Surrogate-model predictions

Pm-3m NiAl(110) on Pnma Nb2C(100); ML-r2SCAN+rVV10; ideal work of separation: 3.12 J/m2
film of ScPO₄ (110) (I4₁/amd) on BeSiN₂ (100) (Pna2₁); ML-r2SCAN+rVV10; ideal work of separation: 1.02 J/m2
Zn(0001) on BaO(001) (rock salt structure); ML-r2SCAN+rVV10 (remark: this method failed a lab check: a work of adhesion's change between two substrates); ideal work of separation: 0.82 J/m2
film of ThIr₅ (112̄1) (P6/mmm) on SrCaSi (100) (Pnma); ML-r2SCAN+rVV10 (remark: this method failed a lab check: work of separation); ideal work of separation: 2.5 J/m2